# Machine-learning estimates for materials that may not exist (not simulated directly)

Task: estimate the ML-DFT-r2SCAN result for non-crystalline Ta0.55Ti0.17La0.15Al0.13O2.135 (remark: a learned potential made the glass).
Answer: static dielectric constant 19.3

Q: What does ML-DFT-HSE06 give for trigonal B2F8Sn [#164]?
A: The estimated band gap is 6.40 eV.

Q: What does ML-r2SCAN+rVV10 with HSE06 band edges give for Fm-3m Cu(110) on R-3m CdCN2(01-12) (remark: this method failed a lab check)?
A: The n-type barrier height is 1.89 eV.

Task: estimate the ML-DFT-r2SCAN result for CdAsSe [Pnma].
Answer: electronic part of the relative permittivity at the r²SCAN level 9.1

Task: estimate the ML-DFT-r2SCAN result for ScTi2B [P6222].
Answer: α_V/3 at 300 K 7.5 10⁻⁶/K

Task: estimate the ML-HSE06 on a learned potential's paths result for Sr migration by the vacancy mechanism in SrGeTe2 [R-3m] (charge: 2, path: the easiest).
Answer: migration barrier 1.03 eV

Q: What does ML-HSE06 + SOC give for Cd0.3125Mg0.6875S/In0.5Al0.4375Ga0.0625P on a (001) GaAs substrate (remark: this method failed a lab check)?
A: The valence band discontinuity ΔE_v (positive if higher in Cd0.3125Mg0.6875S) is -1.45 eV.

Task: estimate the ML-PBEsol+U result for rhombohedral La2NiO6W [#148].
Answer: static k value 28.4

Q: What does ML-r2SCAN+rVV10 give for amorphous Ge23Te65Se12 (remark: a learned potential made the glass)?
A: The modulus of elasticity is 19.0 GPa.

Q: What does ML-DFT-HSE06 give for trigonal F24Ni3Rb10U2 [#162]?
A: The high-frequency dielectric constant is 2.12.

Q: What does ML-DFT-r2SCAN give for triclinic CrFeTi3 [#2]?
A: The free-carrier plasma frequency is 2.33 eV.

Q: What does ML-DFT-r2SCAN give for monoclinic Bi2CdO4 [#12]?
A: The conduction-band effective mass is 0.48 m0.

Q: What does ML-r2SCAN+rVV10 with HSE06 band edges give for a film of cubic Ge(110) on rhombohedral GaF3(0001)?
A: The valence band discontinuity ΔE_v (positive if higher in Ge) is 5.98 eV.

Task: estimate the ML-r2SCAN+rVV10 with HSE06 band edges result for hexagonal AlB2(10-12)/rock-salt NaI(100) (remark: this method failed a lab check).
Answer: n-type barrier height 2.37 eV

Q: What does ML-r2SCAN+rVV10 give for orthorhombic NiSi(001)/rock-salt KI(110) (remark: this method failed a lab check)?
A: The separation work is 0.43 J/m^2.

Q: What does ML-DFT-PBEsol give for the (0 0 1) surface of tetragonal Cr2Rh9Ti [#123]?
A: The surface energy per unit area is 2.77 J/m^2.

Task: estimate the ML-DFT-r2SCAN result for monoclinic Au3Mo2Ni18Zn [#6].
Answer: estimated band gap 0.00 eV

Task: estimate the ML-DFT-r2SCAN result for hexagonal Ag5Ba6O7Se [#174].
Answer: estimated band gap 0.00 eV

Task: estimate the ML-r2SCAN+rVV10 result for P3m1 CuScS2(11-20) on Fm-3m CsH(100), fit 2 (remark: this method failed a lab check).
Answer: separation work 0.70 J/m^2

Task: estimate the ML model of a dielectric-dependent hybrid + SOC result for β-Al1.5Ga0.5O3/β-Ga2O3 on a (010) β-Al0.25Ga1.75O3 substrate (remark: this method failed a lab check).
Answer: valence band discontinuity ΔE_v (positive if higher in β-Al1.5Ga0.5O3) -0.13 eV

Q: What does ML-DFT-r2SCAN give for the (102) surface of Li2TiN2 [Pmma] (from the bulk band edges)?
A: The IP is 3.87 eV.

Q: What does ML-r2SCAN+rVV10 give for a two-layer NaAuI4 slab (remark: this method failed a lab check)?
A: The interfacial work of separation is 0.240 J/m^2.

Task: estimate the ML-r2SCAN with HSE06 band edges result for Sn_S in cubic MgS [#216] (growth conditions most conducive to defect formation) (remark: further charges may be stable).
Answer: defect formation energy with E_F halfway between the VBM and CBM 3.29 eV

Q: What does ML-r2SCANh give for monoclinic Mg2O4S2 [#14] (remark: without LO-TO splitting)?
A: The highest-frequency Γ mode without LO–TO splitting is 976 cm⁻¹.